According to ML-r2SCAN+rVV10 and r2SCAN, AgIn₃Sb₂Se₂ [#115] has an electron polaron mass of 0.04 m_e.